Approximate values from a learned model for real and hypothetical materials.

amorphous Sn0.7Si0.26W0.04O2.04 by ML-r²SCAN with HSE06's shift (remark: a learned potential made the glass; this method failed a lab check) => predicted Eg (Tauc) 3.04 eV